Machine-learning estimates, not calculations

Within ML-predicted HSE06, Ga on O's site next to Ge on In's site in bixbyite In2O3 (Ia-3) is found to have a pairing energy for $\mathrm{Ga_{O}}$ (q = +1) + $\mathrm{Ge_{In}}$ (q = +1) → ($\mathrm{Ga_{O}}$-$\mathrm{Ge_{In}}$) (q = +2) (energy cost of separating the pair) of 0.83 eV.

Within ML-predicted HSE06, the complex formed by substitutional Ti on the Zr site and substitutional La on the Zr site in hafnium zirconate (Pc) (ordered arrangement of the alloy atoms) is found to have a pairing energy for Fermi level at the host's own trapped hole's level (energy cost of separating the pair) of 0.14 eV.

The complex formed by substitutional Si on the O site and substitutional Ca on the Ge site in alpha-quartz germanium(IV) oxide (P3$_{1}$21) was studied in ML-HSE06, where its pairing energy for $\mathrm{Ca_{Ge}}$ (q = 0) + $\mathrm{Si_{O}}$ (q = +4) → ($\mathrm{Ca_{Ge}}$-$\mathrm{Si_{O}}$) (q = +4) (energy cost of separating the pair) equals 7.21 eV.

Within ML-predicted HSE06, the complex formed by substitutional Ti on the In site and substitutional Se on the P site in indium monophosphide is found to have a pairing energy for $\mathrm{Se_{P}}$ (q = +1) + $\mathrm{Ti_{In}}$ (q = 0) → ($\mathrm{Se_{P}}$-$\mathrm{Ti_{In}}$) (q = +1) (energy cost of separating the pair) of 0.11 eV.

Within estimated HSE06, Si migration by the vacancy mechanism in C (Fd-3m) (diamond-cubic, on C's site, paired with a vacancy of C, charge +2) is found to have a migration barrier of 8.75 eV.

Within estimated HSE06, Ge on La's site next to Sc on Al's site in rhombohedral LaAlO3 (R-3c) is found to have a pairing energy for $\mathrm{Ge_{La}}$ (q = -3) + $\mathrm{Sc_{Al}}$ (q = 0) → ($\mathrm{Ge_{La}}$-$\mathrm{Sc_{Al}}$) (q = -3) (energy cost of separating the pair) of 0.34 eV.

I migration by the vacancy mechanism in Sc2O3 (Ia-3) (bixbyite, on O's site, paired with a vacancy of O, charge +3) was studied in ML-predicted r²SCAN, where its migration barrier equals 2.3 eV.

Within estimated HSE06, the complex formed by a H interstitial defect and substitutional Sn on the W site in tungstenite (tungsten(IV) sulfide) (P6$_{3}$/mmc) is found to have a pairing energy for E$_{F}$ at midgap (energy cost of separating the pair) of 1.53 eV.

Within ML-HSE06, the complex formed by substitutional O on the C site and substitutional Be on the C site in beta-carborundum is found to have a pairing energy for $\mathrm{Be_{C}}$ (q = -1) + $\mathrm{O_{C}}$ (q = +2) → ($\mathrm{Be_{C}}$-$\mathrm{O_{C}}$) (q = +1) (energy cost of separating the pair) of 1.52 eV.

The complex formed by a Mn interstitial defect and La on a lattice site in elemental silicon was studied in estimated HSE06, where its pairing energy for $\mathrm{La_{Si}}$ (q = +1) + $\mathrm{Mn_{i}}$ (q = +1) → ($\mathrm{La_{Si}}$-$\mathrm{Mn_{i}}$) (q = +2) (energy cost of separating the pair) equals 1.02 eV.

The complex formed by an O interstitial defect and a Ga-site vacancy in gallium mononitride was studied in ML-estimated HSE06, where its pairing energy for neutral pair from neutral constituents (energy cost of separating the pair) equals 2.42 eV.

Within surrogate r²SCAN, $\mathrm{V_{P}}$-mediated $\mathrm{C_{P}}$ diffusion in gallium monophosphide (net charge 0) is found to have a migration barrier of 2.67 eV.

Within estimated HSE06, Be on Hf's site next to Ca on Hf's site in monoclinic HfO2 (P21/c) (remark: shallow levels aren't counted) is found to have a (0/-) charge transition level above the VBM of 1.3 eV.

P on O's site next to interstitial Li in α-quartz SiO2 (P3221) was studied in ML-HSE06, where its pairing energy for $\mathrm{P_{O}}$ (q = -1) + $\mathrm{Li_{i}}$ (q = +1) → ($\mathrm{P_{O}}$-$\mathrm{Li_{i}}$) (q = 0) (energy cost of separating the pair) equals 1.59 eV.

Within surrogate r²SCAN, Ge migration by the interstitial mechanism in SnO (P4/nmm) (tetragonal, charge +4) is found to have a migration barrier of 1.21 eV.

Within ML-HSE06, the complex formed by a Co interstitial defect and substitutional F on the As site in cubic boron monoarsenide is found to have a pairing energy for $\mathrm{F_{As}}$ (q = -1) + $\mathrm{Co_{i}}$ (q = +1) → ($\mathrm{F_{As}}$-$\mathrm{Co_{i}}$) (q = 0) (energy cost of separating the pair) of 1.72 eV.

Within ML-estimated HSE06, $\mathrm{Co_{i}}$ migration in corundum aluminum(III) oxide (net charge 0) is found to have a migration barrier of 1.56 eV.

Ga on Zn's site next to interstitial N in wurtzite ZnO (P63mc) was studied in ML-estimated HSE06, where its pairing energy for neutral pair from neutral constituents (energy cost of separating the pair) equals 1.6 eV.

Al on Ti's site next to interstitial Cu in rutile TiO2 (P42/mnm) was studied in ML-estimated HSE06, where its pairing energy for neutral pair from neutral constituents (energy cost of separating the pair) equals 3.13 eV.

Within ML-HSE06, the complex formed by an O interstitial defect and a N self-interstitial in beta-trisilicon tetranitride (P6$_{3}$/m) (remark: shallow levels aren't counted) is found to have a (-/2-) charge transition level below the CBM of 2.3 eV.

$\mathrm{B_{i}}$ migration in bixbyite yttrium sesquioxide (triply positive) was studied in ML-predicted r²SCAN, where its migration barrier equals 2.04 eV.

The complex formed by substitutional Te on the O site and substitutional S on the O site in monoclinic gallium sesquioxide was studied in ML-predicted HSE06, where its pairing energy for $\mathrm{S_{O}}$ (q = +2) + $\mathrm{Te_{O}}$ (q = +2) → ($\mathrm{S_{O}}$-$\mathrm{Te_{O}}$) (q = +4) (energy cost of separating the pair) equals 0.01 eV.

Within estimated HSE06, the complex formed by substitutional Y on the Ca site and substitutional Ti on the Ca site in fluorite calcium difluoride is found to have a pairing energy for $\mathrm{Ti_{Ca}}$ (q = -1) + $\mathrm{Y_{Ca}}$ (q = -1) → ($\mathrm{Ti_{Ca}}$-$\mathrm{Y_{Ca}}$) (q = -2) (energy cost of separating the pair) of 0.18 eV.

The complex formed by substitutional Pd on the Si site and substitutional N on the Ge site in zinc blende SiGe (ordered arrangement of the alloy atoms) was studied in ML-HSE06, where its pairing energy for E$_{F}$ at the VBM (energy cost of separating the pair) equals 0.83 eV.

The complex formed by a Se-site vacancy and substitutional Sn on the W site in 2H-tungsten(IV) selenide was studied in surrogate HSE06, where its pairing energy for $\mathrm{Sn_{W}}$ (q = -1) + $\mathrm{V_{Se}}$ (q = 0) → ($\mathrm{Sn_{W}}$-$\mathrm{V_{Se}}$) (q = -1) (energy cost of separating the pair) equals 0.73 eV.

Interstitial C next to interstitial Na in diamond-cubic Ge (Fd-3m) was studied in surrogate HSE06, where its pairing energy for neutral pair from neutral constituents (energy cost of separating the pair) equals 0.93 eV.

Se migration by the interstitial mechanism in ZrO2 (P42/nmc) (tetragonal, charge +6) was studied in ML-estimated r²SCAN, where its migration barrier equals 2.9 eV.

The complex formed by a Mn interstitial defect and substitutional Mo on the In site in CuAu-I ordered GaInAs$_{2}$ (ordered arrangement of the alloy atoms) was studied in estimated HSE06 (remark: shallow levels aren't counted), where its (+/0) charge transition level above the VBM equals 0.36 eV.

Ti on B's site next to a vacancy of N in BN (F-43m) was studied in ML-estimated HSE06, where its pairing energy for $\mathrm{Ti_{B}}$ (q = 0) + $\mathrm{V_{N}}$ (q = +1) → ($\mathrm{Ti_{B}}$-$\mathrm{V_{N}}$) (q = +1) (energy cost of separating the pair) equals 2.86 eV.

Within estimated HSE06, the complex formed by substitutional Ge on the Hf site and substitutional Ba on the Hf site in hafnon (hafnium(IV) silicate) (remark: shallow levels aren't counted) is found to have a (-/2-) charge transition level below the CBM of 5.46 eV.

Within ML-HSE06, Ag on Sn's site next to Y on Sn's site in rutile SnO2 (P42/mnm) (remark: shallow levels aren't counted) is found to have a (3-/4-) charge transition level above the VBM of 2.63 eV.

Within ML-HSE06, the complex formed by a La self-interstitial and substitutional C on the O site in A-lanthanum sesquioxide (remark: shallow levels aren't counted) is found to have a (-/3-) charge transition level above the VBM of 5.27 eV.